Estimates for ideal, clean interfaces

ML-estimated r²SCAN+rVV10 run on Cmcm NiB(010) on Fm-3m Rh(100) finished: work of separation (WoS) = 4.04 J/m^2
ML-estimated r²SCAN+rVV10 run on P6/mmm YCo5(10-10) on R-3m NaInS2(10-14) (remark: this method failed a lab check: work of separation) finished: work of separation (WoS) = 1.7 J/m^2